Task: estimate the ML-r²SCAN+rVV10 result for C4H14N12O2 (space group P21/c, #14).
Answer: m_e* 7.6 mₑ

Task: estimate the ML-r²SCAN+rVV10 result for AgCuIn2Sn2S8 (100) (space group Imm2, #44) (from the bulk band edges).
Answer: ionisation energy 5.76 eV